Surrogate-model predictions

TiGe2(111) (Fddd) on C(111) (Fd-3m) by ML-estimated r²SCAN+rVV10 (remark: this method failed a lab check: work of separation) => work of separation W_sep 4.26 J/m²
Mo2C(111) (Pbcn) on GdTaO4(11-1) (P2/c) by ML-estimated r²SCAN+rVV10 (remark: this method failed a lab check: work of separation) => work of separation W_sep 1.94 J/m²
BaO2(001) (I4/mmm) on NaMgF3(101) (Pnma) by ML-estimated r²SCAN+rVV10 => work of separation W_sep 1.04 J/m²
TaP(103) (I41md) on Ni(111) (Fm-3m) by ML-estimated r²SCAN+rVV10 => work of separation W_sep 3.59 J/m²
VP(10-10) (P63/mmc) on Li(100) (Im-3m) by ML-estimated r²SCAN+rVV10 => work of separation W_sep 1.98 J/m²
PaN(100) (Fm-3m) on Cu(100) (Fm-3m) by ML-estimated r²SCAN+rVV10 => work of separation W_sep 2.34 J/m²
Ir3Ge7(100) (Im-3m) on ThGe(100) (Fm-3m) by ML-estimated r²SCAN+rVV10 => work of separation W_sep 2.06 J/m²
SiO2(110) (I-42d) on BaGeF6(10-10) (R-3m) by ML-estimated r²SCAN+rVV10 => work of separation W_sep 1.3 J/m²
BaO-terminated cubic perovskite-structured BaTiO3(001) with a Ba(110) overlayer by ML-estimated r²SCAN+rVV10 (remark: this method failed a lab check: a work of adhesion's change between two substrates) => work of separation W_sep 0.42 J/m²
Ag3Sn(100) (Pmmn) on Pt(100) (Fm-3m) by ML-estimated r²SCAN+rVV10 => work of separation W_sep 3.25 J/m²
Re(10-10) (P63/mmc) on InSe(0001) (P63/mmc) by ML-estimated r²SCAN+rVV10 (remark: this method failed a lab check: work of separation) => work of separation W_sep 1.62 J/m²
NdHg(111) (Pm-3m) on IrGe4(0001) (P3121) by ML-estimated r²SCAN+rVV10 => work of separation W_sep 2.51 J/m²
Ta2Ni(211) (I4/mcm) on CsH(110) (Fm-3m) by ML-estimated r²SCAN+rVV10 (remark: this method failed a lab check: work of separation) => work of separation W_sep 1.24 J/m²
WN(10-10) (P-6m2) on NbAu2(10-10) (P6/mmm) by ML-estimated r²SCAN+rVV10 => work of separation W_sep 3.63 J/m²
ThTe(110) (Pm-3m) on InSe(0001) (R3m) by ML-estimated r²SCAN+rVV10 (remark: this method failed a lab check: work of separation) => work of separation W_sep 0.68 J/m²
Pm-3n V3Si(110) on F-43m BeTe(110) by ML-estimated r²SCAN+rVV10 (remark: this method failed a lab check: work of separation) => work of separation W_sep 2.3 J/m²